Estimates from a network trained on simulations for known or invented materials (not first-principles results):

amorphous Si20.3Al12.6Y7.7O35.6N23.7 was studied in ML-r²SCAN+rVV10 (remark: a learned potential made the glass), where its Young modulus equals 146 GPa. Within ML-r²SCAN+rVV10, amorphous Si36Ca27Ga25K12 oxide (remark: a learned potential made the glass) is found to have a Young modulus of 63 GPa. amorphous C74B18La8 oxide was studied in ML-r²SCAN+rVV10 (remark: a learned potential made the glass), where its Young modulus equals 40.1 GPa. Within ML-r2SCAN, amorphous Lu27Mg29B37Nb7 (remark: a learned potential made the glass; the modulus is about 15% above a fully relaxed glass's) is found to have a Young modulus of 78 GPa. amorphous B20.3Si18.7O46.9N14 was studied in ML-r²SCAN+rVV10 (remark: a learned potential made the glass), where its Young modulus equals 64 GPa. amorphous nickel-platinum-phosphorus (55 at.% Ni, 21 at.% Pt and 24 at.% P) was studied in ML-r2SCAN (remark: a learned potential made the glass; the modulus is about 15% above a fully relaxed glass's), where its Young modulus equals 109 GPa. amorphous Ta19.9Y7.7B4.5O67.9 was studied in ML-r²SCAN+rVV10 (remark: a learned potential made the glass), where its Young modulus equals 91 GPa. amorphous W20.8Mg8.5O70.8 was studied in ML-r²SCAN+rVV10 (remark: a learned potential made the glass), where its Young modulus equals 46.3 GPa. Within ML-r²SCAN+rVV10, amorphous Fe72B28 oxynitride with 42% N (remark: a learned potential made the glass) is found to have a Young modulus of 103 GPa. amorphous SiN0.266 (ρ = 2.637 g/cm³) was studied in ML-r²SCAN+rVV10 (remark: a learned potential made the glass), where its Young modulus equals 148 GPa. Within ML-r²SCAN+rVV10, amorphous Sn49In24Si22Zr5 oxide (remark: a learned potential made the glass) is found to have a Young modulus of 107 GPa. Within ML-r²SCAN+rVV10, amorphous niobium-indium-arsenic-antimony (41 at.% Nb, 36 at.% In, 8 at.% As and 15 at.% Sb) (remark: a learned potential made the glass) is found to have a Young modulus of 77 GPa. amorphous indium-germanium-arsenic-selenium (9 at.% In, 18 at.% Ge, 42 at.% As and 31 at.% Se) was studied in ML-r²SCAN+rVV10 (remark: a learned potential made the glass), where its Young modulus equals 30.5 GPa. Within ML-r²SCAN+rVV10, amorphous Nb19.1Ta9.4O71.4 (remark: a learned potential made the glass) is found to have a Young modulus of 71 GPa. amorphous Si23W10.8O41.7N24.5 was studied in ML-r²SCAN+rVV10 (remark: a learned potential made the glass), where its Young modulus equals 108 GPa. Within ML-r²SCAN+rVV10, amorphous oxygen-hydrogen (73 at.% O and 27 at.% H, ρ = 2.084 g/cm³) (remark: a learned potential made the glass) is found to have a Young modulus of 84 GPa. amorphous tantalum-silicon (41 at.% Ta and 59 at.% Si) was studied in ML-r2SCAN (remark: a learned potential made the glass; the modulus is about 15% above a fully relaxed glass's), where its Young modulus equals 180 GPa. Within ML-r²SCAN+rVV10, amorphous Sn16.5Al10.7Zn8Ga3.1O61.7 (remark: a learned potential made the glass) is found to have a Young modulus of 130 GPa. Within ML-r²SCAN+rVV10, amorphous B45Si45Al10 oxide (remark: a learned potential made the glass) is found to have a Young modulus of 44.7 GPa. Within ML-r²SCAN+rVV10, amorphous Hf23.7Si7.1La3O66.2 (remark: a learned potential made the glass) is found to have a Young modulus of 120 GPa. Within ML-r²SCAN+rVV10, amorphous Hf65Fe24Y11 oxide (remark: a learned potential made the glass) is found to have a Young modulus of 133 GPa. amorphous aluminum-hydrogen (52 at.% Al and 48 at.% H, ρ = 1.802 g/cm³) was studied in ML-r²SCAN+rVV10 (remark: a learned potential made the glass), where its Young modulus equals 63 GPa. amorphous La59Ta41 oxide was studied in ML-r²SCAN+rVV10 (remark: a learned potential made the glass), where its Young modulus equals 85 GPa. amorphous Ta18.3Al9.2La5.2O67.3 was studied in ML-r²SCAN+rVV10 (remark: a learned potential made the glass), where its Young modulus equals 96 GPa. amorphous La15.8Mg13.3Hf11.3O59.6 was studied in ML-r²SCAN+rVV10 (remark: a learned potential made the glass), where its Young modulus equals 105 GPa. amorphous tantalum-molybdenum-cobalt (45 at.% Ta, 35 at.% Mo and 20 at.% Co) was studied in ML-r2SCAN (remark: a learned potential made the glass; the modulus is about 15% above a fully relaxed glass's), where its Young modulus equals 153 GPa. amorphous Ba32.2Hf11.9O55.9 was studied in ML-r²SCAN+rVV10 (remark: a learned potential made the glass), where its Young modulus equals 48.8 GPa. Within ML-r²SCAN+rVV10, amorphous zirconium-arsenic-selenium (17 at.% Zr, 9 at.% As and 74 at.% Se) (remark: a learned potential made the glass) is found to have a Young modulus of 21.1 GPa. Within ML-r²SCAN+rVV10, amorphous Hf59La41 oxynitride with 15% N (remark: a learned potential made the glass) is found to have a Young modulus of 111 GPa. Within ML-r²SCAN+rVV10, amorphous germanium-tellurium-selenium (38 at.% Ge, 8 at.% Te and 54 at.% Se) (remark: a learned potential made the glass) is found to have a Young modulus of 20.6 GPa. amorphous Y18.5Hf6.9Ti6.6Ba6.6O61.4 was studied in ML-r²SCAN+rVV10 (remark: a learned potential made the glass), where its Young modulus equals 96 GPa. Within ML-r²SCAN+rVV10, amorphous Nb12.1Mg11.8Sn8.9In2.9O64.3 (remark: a learned potential made the glass) is found to have a Young modulus of 108 GPa.